Wherever a method is named below, the value is a machine-learned estimate of what it would give, not a calculation or measurement. Some random noise has been added.

The predicted binding energy (neutral defects, positive means attraction) for the Cd_Ge-Al_Ge complex in zinc-blende SiGe (F-43m, cubic, an ordered alloy), using ML-predicted DFT-HSE06, is about 0.41 eV.
When the Fe-Zr pair (Fe_Si–Zrᵢ) in diamond cubic silicon (No. 227) is treated with ML-predicted DFT-HSE06, the binding energy E_b for neutral pair from neutral constituents (positive if bound) is 2.11 eV.
As for the complex formed by substitutional Re on the Ge site and a Sc interstitial in zinc-blende Si0.5Ge0.5 (an ordered alloy), the binding energy (positive if they attract) (between neutral defects) with ML-predicted DFT-HSE06 comes out at 2.0 eV.
System: Au on Ge's site next to interstitial Cu in zinc-blende SiGe (F-43m, an ordered alloy); functional: ML-predicted DFT-HSE06; binding energy (positive if they attract) (between neutral defects): 1.3 eV.
